Sc13Ti4Ge6N7 (Pmma) | ML-r²SCAN | (ρλ)_max (worst transport axis): 94 ×10⁻¹⁶ Ω m²
Nb4AgGaSb2 (P-6m2) | ML-r²SCAN | resistivity scaling figure of merit ρλ for the best axis: 26.1 ×10⁻¹⁶ Ω m²